# Surrogate-model predictions

ML-r²SCAN run on LiYW2O8 [I-4], (102) surface finished: surface formation energy = 0.76 J m-2
ML-r²SCAN run on TiHf₇N₁₀(103) surface [Pm, No. 6] finished: surface formation energy = 1.61 J m-2